formula	method	remark	threshold shift [V]
amorphous SiO2/HfO2 with an oxide layer of 75% Yb and 25% Al	ML-DFT (r2SCAN)	a learned potential made the glass; this method failed a lab check; the HfO2 is largely crystalline	-0.186